These calculated values have been blurred a little, so none is exact

Task: estimate the approximate HSE result for B on Ge's site next to a vacancy of Si in zinc-blende SiGe in F-43m (an ordered alloy).
Answer: binding energy (positive if they attract) (B_Ge(-1) + v_Si(+1) → B_Ge–v_Si(0)) 0.53 eV